Estimated by a model fitted to DFT

bulk 2H-WS2, nearest-neighbor pair of Ge replacing a W atom and a C_S substitution by ML-HSE06 → binding energy (positive if they attract) (C_S(-1) + Ge_W(-1) → C_S–Ge_W(-2)) 0.1 eV
bixbyite Sc2O3, nitrogen replacing an oxygen atom beside chlorine replacing an oxygen atom by surrogate HSE06 → association energy for Cl_O(+1) + N_O(0) → Cl_O–N_O(+1) 0.21 eV
baddeleyite (ZrO2), Ti occupying one Zr site adjacent to Zn on the Zr sublattice by ML-predicted HSE06 → binding energy for all-neutral constituents 0.35 eV
zinc blende SiGe [F-43m, cubic], germanium-site phosphorus complexed with vanadium in an interstitial position, ordered alloy by ML-predicted hybrid DFT (HSE06) → binding energy (positive if they attract) (P_Ge(+1) + vanadium_i(0) → P_Ge–vanadium_i(+1)) 0.25 eV
wurtzite BeO, W on the Be site next to a V_O vacancy by ML-predicted HSE06 → fixed-charge binding energy for W_Be(+2) + v_O(0) → W_Be–v_O(+2) 2.64 eV
α-Al2O3, 1NN complex of one Li atom in place of a host Al atom with one C atom in place of a host O atom by ML-estimated HSE06 → pair binding energy (C_O(+4) + Li_Al(-1) → C_O–Li_Al(+3)) 5.06 eV
α-Ge, nearest-neighbour pair of Co at an interstitial site and a single F atom replacing Ge by surrogate HSE06 → binding energy (positive if they attract) (between neutral defects) 1.58 eV
Hf0.5Zr0.5O2 in hafnia's polar orthorhombic form, with Hf and Zr in alternate (001) planes, substitutional gallium on the hafnium sublattice beside a Cd_Hf substitution by surrogate HSE06 → charge-conserving binding energy for Cd_Hf(+1) + Ga_Hf(+1) → Cd_Hf–Ga_Hf(+2) 0.67 eV
c-In2O3, Cl_O substitution paired with a F_i interstitial by ML-predicted HSE06 → reaction energy gain for Cl_O(+1) + F_i(-1) → Cl_O–F_i(0) 0.69 eV
HfO2 [Pca21], B on Hf's site next to Ca on Hf's site by ML-estimated HSE06 → binding energy (positive if they attract) (B_Hf(0) + Ca_Hf(0) → B_Hf–Ca_Hf(0)) 1.52 eV
fluorite CaF2, Ni_Ca substitution next to a carbon interstitial by ML-estimated HSE06 → neutral-state association energy 1.61 eV
4H-SiC, Mn_i-Na_i complex by ML-predicted HSE06 → binding energy (positive if they attract) (Fermi level at the valence band's top) -0.78 eV
wurtzite AlN, carbon at a nitrogen site paired with silicon substituting for nitrogen by ML-HSE06 → association energy for C_N(-1) + Si_N(0) → C_N–Si_N(-1) 0.51 eV
ceria (CeO2), Li-on-Ce substitution and one C atom in place of a host Ce atom side by side by ML-predicted HSE06 → binding energy (positive if they attract) (C_Ce(+2) + Li_Ce(+2) → C_Ce–Li_Ce(+4)) 0.79 eV
zinc-blende InP [F-43m], Mg on In's site next to Na on In's site by ML-estimated HSE06 → binding energy (positive if they attract) (Mg_In(-1) + Na_In(-2) → Mg_In–Na_In(-3)) -0.59 eV
alpha-SnO [P4/nmm], Mn on Sn's site next to interstitial H by ML-predicted HSE06 → pair binding energy (Mn_Sn(-1) + H_i(+1) → Mn_Sn–H_i(0)) 0.64 eV
bixbyite Y2O3, nearest-neighbor pair of interstitial Ni and a Ca atom occupying an Y site by surrogate HSE06 → pair binding energy (Ca_Y(-1) + Ni_i(+2) → Ca_Y–Ni_i(+1)) 0.93 eV
α-GaN, Si_Ga-Zr_Ga pair by ML-estimated HSE06 → energy gain upon Si_Ga(+1) + Zr_Ga(+1) → Si_Ga–Zr_Ga(+2) -0.38 eV
monoclinic Ga2O3, indium replacing a gallium atom next to an extra, interstitial fluorine atom by ML-estimated HSE06 → neutral binding energy 0.13 eV
wurtzite ZnO [P63mc], vacant O site next to one N atom in an interstitial position by estimated HSE06 → equilibrium binding energy at the conduction band's bottom 1.14 eV
hafnon (HfSiO4), first-neighbour pair formed by F substituting for O and the Ni interstitial by ML-predicted HSE06 → equilibrium binding energy at the conduction band's bottom 0.28 eV
diamond (C), one S atom in place of a host C atom paired with a single Ga atom replacing C at nearest-neighbour distance by surrogate HSE06 → binding energy of the +1 complex 2.71 eV
rutile GeO2, Fe in place of one Ge atom paired with substitutional Sc on the Ge sublattice by ML-predicted HSE06 → binding energy (positive if they attract) (Fermi level at the conduction band's bottom) -0.34 eV
zinc-blende GaSb, nearest-neighbor pair of interstitial N and substitutional Sc on the Ga sublattice by surrogate HSE06 → neutral complex dissociation energy 0.33 eV